- ZrTiZnN (space group Cmcm): ML-DFT-r2SCAN bulk modulus B 163 GPa
- CoGaB (space group I4/mmm), (001) surface: ML-RPBE ΔE_H (RPBE) -0.12 eV
- NaAu(CN3S2)2·3H2O (space group P-1): ML-r2SCAN+rVV10 heat of formation -0.34 eV atom⁻¹
- (100) Zr3BN5 surface (space group P4/ncc), from the bulk band edges: ML-DFT-r2SCAN ionization energy 4.23 eV
- Ga0.3125In0.6875P/In0.125Al0.6875Ga0.1875As0.3125P0.6875 heterojunction, pseudomorphic on GaAs(001): ML-HSE06+SOC (remark: this method failed a lab check) CBO (In0.125Al0.6875Ga0.1875As0.3125P0.6875 − In0.6875Ga0.3125P) 0.05 eV
- ScMgCBr (space group P63mc), (21-30) surface: ML-DFT-r2SCAN ionization energy 4.17 eV
- (001) GeCdS2 surface (space group C2/m): ML-r2SCAN+rVV10 ionization energy 5.32 eV
- P63/mmc Nb4AlC3(0001) grown on Pnma YScO3(100): ML-r2SCAN+rVV10 (remark: this method failed a lab check) interfacial work of separation 2.10 J m⁻²
- P-6m2 TaN(10-11) contact on Pnma SrZnO2(100), coincidence cell 4: ML-r2SCAN+rVV10 with HSE06 band edges (remark: this method failed a lab check) Schottky barrier height for electrons 0.56 eV
- ScCrF5 (space group C2/c): ML-DFT-HSE06 high-frequency dielectric constant 2.17
- Mg4PoSe3 (space group P-3m1): ML-DFT-r2SCAN CBM effective mass 0.229 m₀
- Al0.125Ga0.875As0.5625Sb0.4375/InAs0.5625P0.4375 on InP(001): ML-HSE06+SOC (remark: this method failed a lab check) CBO (InAs0.5625P0.4375 − Al0.125Ga0.875As0.5625Sb0.4375) -0.48 eV
- (100) AlLuO3 surface (space group Pna21), from the bulk band edges: ML-DFT-HSE06 ionization energy 7.60 eV
- In3CuAl3Mg2 (space group P-62m): ML-DFT-r2SCAN bulk modulus B 63 GPa
- ScMg2Pt (space group Fm-3m): ML-DFT-r2SCAN free-carrier plasma frequency 4.46 eV
- copper (space group Fm-3m), dilute Ti solute: ML-DFT-r2SCAN enthalpy of solution from the pure element 0.26 eV
- Zn5Ni5Pt12W2 (space group P42/mmc): ML-DFT-HSE06 estimated E_g 0.00 eV
- Pb3O2(SeO4) (space group P21/m): ML-r2SCAN+rVV10 m_h 3.06 m₀
- LaNdB14Se8 (space group P1): ML-r2SCAN and r2SCAN+rVV10 high-frequency dielectric constant 8.00
- a-Ga0.7Ti0.3O1.65 gate dielectric on Si3Ge: ML-r2SCAN with hybrid band edges (remark: a learned potential made the glass; this method failed a lab check) electron tunneling barrier 0.52 eV
- Ba2InO3F (space group P4/nmm), Hf dopant on an In site (HfIn): ML-DD-RSH-CAM (remark: further charges may be stable) ε(0/-) − E_v 4.94 eV
- a-Zn–Ga–In–O (32.6 at.% Zn, 8.8 at.% Ga, 5.1 at.% In and 53.5 at.% O): ML-r2SCAN+rVV10 (remark: a learned potential made the glass) energy of formation ΔE_f -1.67 eV atom⁻¹
- Ca4Ho2ZrTe4O17 (space group P21): ML-DFT-r2SCAN bulk modulus B 70 GPa
- (101) Ca2OSe surface (space group I-42d): ML-DFT-r2SCAN γ_surf 0.68 J m⁻²